Estimated by a model fitted to DFT

[ML-estimated r²SCAN+rVV10] mullite-type Bi2Al4O9 (010) with an orthorhombic BaB2Se6 (001) overlayer: W_sep = 0.21 J m-2
[ML-estimated r²SCAN+rVV10] orthorhombic LaGaO3 (100) with a hexagonal YB2 (11-20) overlayer (remark: this method failed a lab check: work of separation): W_sep = 3.02 J m-2
[ML-estimated r²SCAN+rVV10] hexagonal SrP (10-10) with a cubic BaO (100) overlayer: W_sep = 0.78 J m-2
[ML-estimated r²SCAN+rVV10] bcc W (111) with a bcc Nb (110) overlayer: W_sep = 4.83 J m-2
[ML-estimated r²SCAN+rVV10] wurtzite-derived Mg2PN3 (100) with a monoclinic Ir4Si5 (001) overlayer (remark: this method failed a lab check: work of separation): W_sep = 1.88 J m-2
[ML-estimated r²SCAN+rVV10] tetragonal Sn (110) with a cubic RhSi (111) overlayer: W_sep = 2.55 J m-2
[ML-estimated r²SCAN+rVV10] P213 PtAl(110) on F-43m GaAs(110) (remark: this method failed a lab check: work of separation): W_sep = 1.76 J m-2
[ML-estimated r²SCAN+rVV10] Pt3Sn (111)–TiAl-terminated Ti3AlC (001) (antiperovskite structure) interface (remark: this method has passed no lab check, and failed one on pairs that react): W_sep = 3.94 J m-2